Pnnm In4Se3(010) on Pa-3 RuS2(100)
functional: ML-r²SCAN+rVV10 with HSE06 band edges
valence band offset (In4Se3 relative to RuS2): 1.05 eV

SrZrO3/PbSnO3 on KTaO3(001)
functional: an ML model of a dielectric-dependent hybrid+SOC
remark: this method failed a lab check
valence band offset (SrZrO3 relative to PbSnO3): -0.95 eV

monoclinic SrZn2(AsO4)2 (P21/c, #14), substitutional nitrogen impurity at the oxygen site
functional: ML-DD-RSH-CAM
remark: further charges may be stable
(1+/0) level relative to the valence band maximum: 2.95 eV

GaAsP (31.25% P)/SiGe (50% Ge) heterojunction, coherently strained to (110)-oriented Ge
functional: ML-HSE06+SOC
remark: this method failed a lab check
valence band offset (GaAs0.6875P0.3125 relative to Si0.5Ge0.5): -0.33 eV

Bi(0001) bonded to α-cristobalite-structured SiO2(001)
functional: ML-r²SCAN+rVV10 with HSE06 band edges
electron Schottky barrier: 3.04 eV

K0.5Na0.5NbO3/BaTiO3 heterojunction, coherently strained to (001)-oriented NdScO3
functional: an ML model of a dielectric-dependent hybrid+SOC
remark: this method failed a lab check
conduction band offset (BaTiO3 relative to K0.5Na0.5NbO3): 0.36 eV

orthorhombic Ca3In2Ga9 (Immm, #71)
functional: ML-r2SCAN
ωp: 4.84 eV

orthorhombic Cu2NiS4 (Imma, #74)
functional: ML-r2SCAN
bulk resistivity at room temperature: 53 μΩ-cm

MgIr2Sb (Pm)
functional: ML-r2SCAN
predicted energy band gap: 0.00 eV

Pd alloyed with C (T = 650 K)
functional: ML-r2SCAN
grain-boundary segregation free energy ΔG_seg: -0.24 eV

tetragonal RaSe3O8 (P42/m, #84), substitutional chlorine impurity at the oxygen site, in the growth that favours it most
functional: ML-r²SCAN with HSE06 band edges
remark: further charges may be stable
E_form (EF at midgap): 1.94 eV

orthorhombic Er(SeO3)Br (Pnma, #62), (101) facet, from the bulk band edges
functional: ML-r2SCAN
remark: 4f levels left out
ionization energy: 7.76 eV